Machine-learning estimates, not calculations

When TiB$_2$ (10-12) on an AlN (10-10) substrate is calculated with ML-r2SCAN+rVV10 (remark: this method failed a lab check: work of separation), the work of separation is 2.3 J/m².

We ran ML-r2SCAN+rVV10 on R-3c InF3(01-12) on Pnna BiNbO4(010) and found that its work of separation is 0.3 J/m².

When NbRh$_3$ (110) on a CuGaS$_2$ (101) substrate is calculated with ML-r2SCAN+rVV10 (remark: this method failed a lab check: work of separation), the work of separation is 2.4 J/m².

We ran ML-r2SCAN+rVV10 on LaPt$_2$ (111) on an Ir$_2$P (100) substrate and found that its work of separation is 4.3 J/m².

When Fm-3m Rh(110) on Cmce Ga(111) is calculated with ML-r2SCAN+rVV10, the work of separation is 4.5 J/m².

We ran ML-r2SCAN+rVV10 on Pnma CaSnO3(010) on I-4 Cu2ZnSnSe4(100) and found that its work of separation is 0.6 J/m².

We ran ML-r2SCAN+rVV10 on BaMoO$_3$ (100) on a SrHg (110) substrate and found that its work of separation is 2 J/m².

When Nb$_3$B$_2$ (100) on a NbRu (110) substrate is calculated with ML-r2SCAN+rVV10, the work of separation is 5.1 J/m².